1. ordered Ba0.5Ca0.5Te [Fd-3m], neutral tellurium-site vacancy, Te-rich: ML-r2SCAN+rVV10 defect formation energy 4.52 eV
2. Fe1 Mn1 Ni4 Rh2 [P4/mmm], neutral iron-site vacancy, Fe-rich: ML-DFT (r2SCAN) defect formation energy 2.32 eV
3. Ba3Ga3Ge2SbO14 [P321], neutral O vacancy, O-rich: ML-DFT (r2SCAN) defect formation energy 3.64 eV
4. ordered Ta0.5Nb0.5Mo3 [Amm2], neutral molybdenum-site vacancy, Mo-rich: ML-DFT (r2SCAN) defect formation energy 3.38 eV
5. Mg2 N3 Pa1 [C2/c], neutral nitrogen-site vacancy, N-rich: ML-DFT (r2SCAN) defect formation energy 4.07 eV
6. C6H10O5 [P21], neutral C vacancy, C-rich: ML-DFT (r2SCAN) defect formation energy 0.61 eV
7. B2 C1 Dy1 Rh2 [I4/mmm], neutral carbon-site vacancy, C-rich: ML-DFT (r2SCAN) defect formation energy 0.36 eV
8. Ga2 Hf1 [I41/amd], neutral gallium-site vacancy, Ga-rich: ML-DFT (r2SCAN) defect formation energy 1.13 eV
9. Al1 Bi1 Li1 Ra1 Sb1 Se2 [R-3m], neutral selenium-site vacancy, Se-rich: ML-DFT (r2SCAN) defect formation energy 4.22 eV
10. Cu1 Ga1 Mg2 Se4 [I-42m], neutral copper-site vacancy, Cu-rich: ML-DFT (r2SCAN) defect formation energy 0.67 eV
11. Zr3SbN [Cmcm], neutral N vacancy, N-rich: ML-DFT (r2SCAN) defect formation energy 3.86 eV
12. Hf3 Mo1 N6 [Cmc21], neutral nitrogen-site vacancy, N-rich: ML-DFT (r2SCAN) defect formation energy 2.53 eV